Fe4CO4 in Cmc21, at 300 K by ML-r²SCAN -> isotopically pure lattice thermal conductivity 10.0 W/(m·K)
Sr3MgSb2O9 in P21/c, at 300 K by ML-r²SCAN -> isotopically pure lattice thermal conductivity 2.27 W/(m·K)
calcium yttrium hafnium selenide (CaY2HfSe6) in No. 74 by ML-r²SCAN -> average LTC at room temperature excluding isotope scattering, from r2SCAN Boltzmann transport calculations 2.78 W/(m·K)
Be4In8Zn4AsP15 in Cm, temperature: 300 by ML-r²SCAN+rVV10 -> average LTC at room temperature excluding isotope scattering, from r2SCAN Boltzmann transport calculations 11.1 W/(m·K)